ML-HSE06 gives BiNb3O9 (P21/m) an electronic dielectric constant of 5.54.

ML-r²SCAN+rVV10 gives Mn2UO4I (C2/m) a hole effective mass mh* of 3.12 m_e.

ML-r²SCAN+rVV10 gives MgCl2(0001) on top of La2SiO5(10-1) (remark: this method failed a lab check) an interface separation energy of 0.25 J m⁻².

ML-HSE06 gives a (0001)-oriented CoInO6Sr3 surface (R-3c) (from the bulk band edges) a VBM depth below vacuum of 5.67 eV.

ML-r²SCAN with HSE06 band edges gives Mg on Be's site in SmBe2ScS5 (Cmc21) (in the growth that favours it most) (remark: further charges may be stable) a midgap formation energy of 0.46 eV.

ML-HSE06+SOC predicts that the CdS0.375Se0.5625Te0.0625/CdS0.6875Te0.3125 heterojunction grown on GaSb(001) (remark: this method failed a lab check) has a conduction band discontinuity ΔEc (positive if higher in the second layer) of 0.12 eV.

ML-HSE06+SOC gives In0.1875Al0.125Ga0.6875As/Al0.6875Ga0.3125As on AlP(001) (remark: this method failed a lab check) a valence band discontinuity ΔEv (positive if higher in the first layer) of 0.42 eV.

ML-r²SCAN+U predicts that α-I3InO9 has a formation energy per atom of -0.65 eV per atom.